Calculated results with some random noise added

Q: What does approximate HSE06 hybrid DFT give for C_O in monoclinic hafnia?
A: The transition level above valence band (+1/-2) is 2.83 eV.